Estimates, from a fitted model

Table. ML-estimated mean atomic volume [Å³/atom].
NpGe<sub>2</sub>Rh<sub>2</sub>, 17.35
Cs2ThF6, 20.1
UCu<sub>2</sub>As<sub>2</sub>, 18.34
U<sub>2</sub>Ta<sub>2</sub>Se<sub>7</sub>, 23.2
UAs<sub>0.2</sub>Sb<sub>0.8</sub>S, 23.1
Th3MoBr5, 29.6
Rb<sub>3</sub>U<sub>7</sub>Nb<sub>5</sub>O<sub>35</sub>, 16.34
Th<sub>0.31</sub>Ce<sub>0.69</sub>O<sub>2</sub>, 13.68